ML estimates for real and hypothetical materials (not first-principles results):

Calculations on the β-Al1.25In0.25Ga0.5O3/β-(Al0.625Ga0.375)2O3 interface, (010) orientation, at the in-plane lattice constant of β-Al0.5Ga1.5O3 with an ML model of a dielectric-dependent hybrid + SOC (remark: this method failed a lab check) yield a conduction band offset E_c(second layer) − E_c(first layer) of 0.60 eV. With an ML model of a dielectric-dependent hybrid + SOC, we obtain for the β-AlGaO3/β-Al0.25In0.5Ga1.25O3 interface, (−201) orientation, at the in-plane lattice constant of β-Al1.25In0.5Ga0.25O3 (remark: this method failed a lab check) a conduction band offset E_c(second layer) − E_c(first layer) of -0.79 eV. Calculations on the β-(In0.125Ga0.875)2O3/β-(Al0.75Ga0.25)2O3 interface, (−201) orientation, at the in-plane lattice constant of β-Ga2O3 with an ML model of a dielectric-dependent hybrid + SOC (remark: this method failed a lab check) yield a conduction band offset E_c(second layer) − E_c(first layer) of 1.24 eV. Calculations on the β-AlGaO3/β-Al0.75In0.5Ga0.75O3 interface, (001) orientation, at the in-plane lattice constant of β-Al0.25Ga1.75O3 with an ML model of a dielectric-dependent hybrid + SOC (remark: this method failed a lab check) yield a conduction band offset E_c(second layer) − E_c(first layer) of -0.90 eV. Calculations on the K0.5Na0.5NbO3/NaTaO3 interface, (001) orientation, at the in-plane lattice constant of Na0.5Ag0.5SbO3 with an ML model of a dielectric-dependent hybrid + SOC (remark: this method failed a lab check) yield a conduction band offset E_c(second layer) − E_c(first layer) of 1.00 eV. With an ML model of a dielectric-dependent hybrid + SOC, we obtain for NaSbO3/CaSn0.25Ti0.75O3 on CaTiO3(001) (remark: this method failed a lab check) a conduction band offset E_c(second layer) − E_c(first layer) of 1.25 eV. With an ML model of a dielectric-dependent hybrid + SOC, we obtain for β-In0.25Ga1.75O3/β-In2O3 on β-Al0.5In0.25Ga1.25O3(010) (remark: this method failed a lab check) a conduction band offset E_c(second layer) − E_c(first layer) of -1.20 eV. Calculations on the β-(Al0.125Ga0.875)2O3/β-Al1.25Lu0.5Ga0.25O3 interface, (−201) orientation, at the in-plane lattice constant of β-Al1.25In0.25Ga0.5O3 with an ML model of a dielectric-dependent hybrid + SOC (remark: this method failed a lab check) yield a conduction band offset E_c(second layer) − E_c(first layer) of 1.34 eV. Calculations on the β-(Al0.375Ga0.625)2O3/β-(In0.25Ga0.75)2O3 interface, (010) orientation, at the in-plane lattice constant of β-AlGaO3 with an ML model of a dielectric-dependent hybrid + SOC (remark: this method failed a lab check) yield a conduction band offset E_c(second layer) − E_c(first layer) of -1.41 eV. Calculations on the β-(Al0.625Ga0.375)2O3/β-Al0.25In0.25Ga1.5O3 interface, (001) orientation, at the in-plane lattice constant of β-Al0.5Ga1.5O3 with an ML model of a dielectric-dependent hybrid + SOC (remark: this method failed a lab check) yield a conduction band offset E_c(second layer) − E_c(first layer) of -1.17 eV. With an ML model of a dielectric-dependent hybrid + SOC, we obtain for the KNbO3/LaSc0.25In0.75O3 interface, (001) orientation, at the in-plane lattice constant of PrScO3 (remark: this method failed a lab check) a conduction band offset E_c(second layer) − E_c(first layer) of 2.64 eV. With an ML model of a dielectric-dependent hybrid + SOC, we obtain for β-Al0.75In0.25GaO3/β-Al0.5Ga1.5O3 on β-Al0.25Ga1.75O3(001) (remark: this method failed a lab check) a conduction band offset E_c(second layer) − E_c(first layer) of -0.04 eV. Calculations on the NaTaO3/KNbO3 interface, (001) orientation, at the in-plane lattice constant of AgTa0.75Nb0.25O3 with an ML model of a dielectric-dependent hybrid + SOC (remark: this method failed a lab check) yield a conduction band offset E_c(second layer) − E_c(first layer) of -1.14 eV. With an ML model of a dielectric-dependent hybrid + SOC, we obtain for the β-(Al0.625Ga0.375)2O3/β-(Al0.75In0.25)2O3 interface, (001) orientation, at the in-plane lattice constant of β-Ga2O3 (remark: this method failed a lab check) a conduction band offset E_c(second layer) − E_c(first layer) of -0.28 eV. Calculations on the BaTiO3/NaTaO3 interface, (001) orientation, at the in-plane lattice constant of YInO3 with an ML model of a dielectric-dependent hybrid + SOC (remark: this method failed a lab check) yield a conduction band offset E_c(second layer) − E_c(first layer) of 0.50 eV. With an ML model of a dielectric-dependent hybrid + SOC, we obtain for the β-(Al0.75Ga0.25)2O3/β-Ga2O3 interface, (001) orientation, at the in-plane lattice constant of β-Ga2O3 (remark: this method failed a lab check) a conduction band offset E_c(second layer) − E_c(first layer) of -1.27 eV. Calculations on the β-Al1.25In0.5Ga0.25O3/β-(Al0.75In0.25)2O3 interface, (−201) orientation, at the in-plane lattice constant of β-Al0.25In0.25Ga1.5O3 with an ML model of a dielectric-dependent hybrid + SOC (remark: this method failed a lab check) yield a conduction band offset E_c(second layer) − E_c(first layer) of 0.36 eV. With an ML model of a dielectric-dependent hybrid + SOC, we obtain for LaSc0.5Y0.5O3/PbSnO3 on LaGaO3(001) (remark: this method failed a lab check) a conduction band offset E_c(second layer) − E_c(first layer) of -2.93 eV. With an ML model of a dielectric-dependent hybrid + SOC, we obtain for the β-(Al0.75Ga0.25)2O3/β-AlIn0.5Ga0.5O3 interface, (010) orientation, at the in-plane lattice constant of β-Al0.5Ga1.5O3 (remark: this method failed a lab check) a conduction band offset E_c(second layer) − E_c(first layer) of -1.56 eV. Calculations on the La0.5Y0.5Al0.25Ga0.75O3/PbGeO3 interface, (001) orientation, at the in-plane lattice constant of La0.5Bi0.5ScO3 with an ML model of a dielectric-dependent hybrid + SOC (remark: this method failed a lab check) yield a conduction band offset E_c(second layer) − E_c(first layer) of -3.86 eV. Calculations on the β-AlGaO3/β-(Al0.75Ga0.25)2O3 interface, (010) orientation, at the in-plane lattice constant of β-Ga2O3 with an ML model of a dielectric-dependent hybrid + SOC (remark: this method failed a lab check) yield a conduction band offset E_c(second layer) − E_c(first layer) of 0.38 eV. Calculations on the La0.5Bi0.5Al0.75Sc0.25O3/NaTa0.5Sb0.5O3 interface, (001) orientation, at the in-plane lattice constant of NaTa0.5Sb0.5O3 with an ML model of a dielectric-dependent hybrid + SOC (remark: this method failed a lab check) yield a conduction band offset E_c(second layer) − E_c(first layer) of 0.43 eV. With an ML model of a dielectric-dependent hybrid + SOC, we obtain for AgTaO3/SrHfO3 on PrScO3(001) (remark: this method failed a lab check) a conduction band offset E_c(second layer) − E_c(first layer) of 2.16 eV. With an ML model of a dielectric-dependent hybrid + SOC, we obtain for the KTa0.25Sb0.75O3/LaAlO3 interface, (001) orientation, at the in-plane lattice constant of LaAlO3 (remark: this method failed a lab check) a conduction band offset E_c(second layer) − E_c(first layer) of 2.35 eV.